ML estimates for possibly hypothetical materials (not simulated directly)

We ran ML-r²SCAN+rVV10 on a cubic SrMg(110)/cubic InP(100) stack (remark: this method failed a lab check) and found that its work of separation is 2.00 J/m².
We ran ML-r2SCAN on Sr2In2O5 (strontium indium oxide) (space group P4/mmm) (remark: without LO-TO splitting) and found that its highest zone-center phonon frequency is 697 cm⁻¹.
We ran ML-r2SCAN on intermetallic CoPdZn2 (space group Fm-3m) and found that its estimated band gap is 0.00 eV.
We ran ML-HSE06+SOC on the Ga0.3125In0.6875As/Al0.8125In0.1875As heterojunction, (110) orientation, at the in-plane lattice constant of Al0.9375Ga0.0625P (remark: this method failed a lab check) and found that its electron barrier from the first layer into the second is 0.33 eV.
When the (0001) surface of PuIr3B2 (space group P6/mmm) is calculated with ML-r2SCAN, the work function is 3.68 eV.
We ran ML-r2SCAN on a neutral Br vacancy in K2PdBr6 (space group Fm-3m) (Br-rich) and found that its formation energy is 0.92 eV.
When amorphous Sb93Mg7 oxide is calculated with ML-r2SCAN (remark: a learned potential made the glass), the estimated gap with tail states is 2.35 eV.
We ran ML-r²SCAN+rVV10 on C12H13NO3RuSi (space group P-1) and found that its hole mass is 17.3 m_e.